These calculated values have been blurred a little, so none is exact

According to approximate HSE06, N on O's site next to Sr on Hf's site in ferroelectric orthorhombic HfO2 has a 0/-1 level, VBM-referenced of 2.19 eV.

At the approximate HSE06 level, the nearest-neighbour pair of the H_i defect and a single Al atom replacing Zr in monoclinic ZrO2 [P21/c] shows a 0/-2 level relative to the VBM of 4.53 eV.